Estimates for ideal, clean interfaces

{"compound": "film of Cu3Au(110) on Sc2S3(001)", "method": "ML-estimated r2SCAN+rVV10", "remark": "this method failed a lab check: work of separation", "work of separation per unit area [J/m²]": 1.44}
{"compound": "P-3m1 Ta2C(01-11) on Fm-3m SrO(100)", "method": "ML-estimated r2SCAN+rVV10", "remark": "this method failed a lab check: work of separation", "work of separation per unit area [J/m²]": 0.96}